Estimated by a model fitted to DFT

surrogate r²SCAN+rVV10 run on B20 PdGa(111) with a fcc Ni(100) overlayer finished: interface separation energy = 3.41 J m⁻²
surrogate r²SCAN+rVV10 run on PbFCl-type BaHCl(001) with a monoclinic ZrTe3(001) overlayer (remark: this method failed a lab check: work of separation) finished: interface separation energy = 0.25 J m⁻²
surrogate r²SCAN+rVV10 run on Fm-3m LaSb(100) on Pm-3m TiRu(100) finished: interface separation energy = 2.57 J m⁻²
surrogate r²SCAN+rVV10 run on I41md TaAs(001) on Fm-3m Cu(110) finished: interface separation energy = 3.91 J m⁻²
surrogate r²SCAN+rVV10 run on rhombohedral KYS2(10-14) with a cubic Li2S(110) overlayer finished: interface separation energy = 0.75 J m⁻²
surrogate r²SCAN+rVV10 run on I4/mcm Cr5B3(112) on P63/mmc Mg(10-10) finished: interface separation energy = 2.88 J m⁻²
surrogate r²SCAN+rVV10 run on cubic SrN2O6(100) with an oP10-CrB4(101) overlayer (remark: this method failed a lab check: work of separation) finished: interface separation energy = 0.7 J m⁻²
surrogate r²SCAN+rVV10 run on I4/mmm Dy2O2Te(102) on F-43m ZnS(100) finished: interface separation energy = 0.91 J m⁻²
surrogate r²SCAN+rVV10 run on Amm2 BaTiO3(010) on Pm-3m UO3(100) finished: interface separation energy = 1.59 J m⁻²
surrogate r²SCAN+rVV10 run on Fm-3m CrN(100) on Fm-3m CaS(100) finished: interface separation energy = 0.7 J m⁻²
surrogate r²SCAN+rVV10 run on orthorhombic AgCuS(110) with a tetragonal SnF4(001) overlayer finished: interface separation energy = 0.51 J m⁻²
surrogate r²SCAN+rVV10 run on CoAl(110)–Mo2C(101) interface (remark: this method has passed no lab check, and failed one on pairs that react) finished: work of interfacial separation per unit area = 3.74 J m⁻²
surrogate r²SCAN+rVV10 run on hexagonal LaSeF(10-14) with a β-Mo2N(001) overlayer (remark: this method failed a lab check: work of separation) finished: interface separation energy = 1.38 J m⁻²
surrogate r²SCAN+rVV10 run on Pm-3m NbIr3(100) on P2/c Lu2WO6(001) (remark: this method failed a lab check: work of separation) finished: interface separation energy = 2.96 J m⁻²
surrogate r²SCAN+rVV10 run on orthorhombic Sr2SnS4(100) with a rhombohedral CdCN2(01-12) overlayer finished: interface separation energy = 0.58 J m⁻²
surrogate r²SCAN+rVV10 run on Pm-3m SrMg(100) on Fddd TiGe2(010) finished: interface separation energy = 2.1 J m⁻²